Estimates, from a fitted model

ML-estimated highest optical mode frequency [meV]:
InAs0.22P0.78, 40.2
KN, 175
AlCrPO6, 143
Sc2CdO4 (scandium cadmium oxide), 78.9
LaRhSb2, 23.6
BaC5O5, 243
CaGeRu, 33.9
Ba2AgGe3, 27.6
FeP4H8O7, 323
AlSn, 32.4
P2S3, 69.0
Tb2SNiO6, 123
Na4CdP2 (sodium cadmium phosphide), 42.0
Si0.91Ge0.09, 64.2
Sc4ZrSn3Ga intermetallic, 32.8
KNb(GeO3)3, 122
Ce2CoH2O5, 232
MnFe5O8, 80.4
ReCl2O, 97.1
AgAl(SeO4)2, 123
Ce2(Mg2Ge)3, 35.1
BaGa2O4 (barium gallium oxide) [P21/c, no. 14], 101
Li0.4Na0.6F (lithium sodium fluoride), 43.7
CeLa3Ge8 (cerium lanthanum germanide), 28.5